Neural-network predictions for real and hypothetical materials (not first-principles results):

As2O5 (P-3c1, #165); ML-r2SCAN+rVV10; estimated direct gap Eg^dir 2.23 eV
MgTiCrMo6O16 (P1); ML-r2SCAN; estimated direct gap Eg^dir 0.72 eV
Rb3Pr2CdAu3I20 (R-3m, #166); ML-HSE06 (remark: 4f levels left out); estimated direct gap Eg^dir 1.42 eV
BaMgAl4O8 (P6_3/mcm, #193); ML-HSE06; estimated direct gap Eg^dir 6.31 eV